Surrogate-model predictions

With ML-predicted r²SCAN+rVV10, we obtain for Pm-3m PdCu3(110) on Fm-3m CaF2(110) (remark: this method failed a lab check: work of separation) a work of separation per unit area of 1.02 J/m².